Machine-learning estimates, not calculations

compound & system & functional & remark & result \\
\hline
4H-SiC & complex of O on the C site and a Cr_i interstitial & estimated HSE06 & shallow levels aren't counted & charge transition level (+3/+2) below the conduction band minimum 2.68 eV \\
monoclinic HfO2 & complex of substitutional B on the Hf sublattice and a Nb atom occupying a Hf site & ML-estimated HSE06 & shallow levels aren't counted & transition level for -2/-3 relative to the VBM 5.32 eV \\